Rough figures, taken from calculations and perturbed at random

approximate hybrid DFT (HSE06) run on Si (elemental silicon), Cr_i-Zn_Si pair finished: association energy (> 0 is attractive) for (Zn_Si-Cr_i)⁰ from Zn_Si⁻¹ + Cr_i⁺¹ = 1.4 eV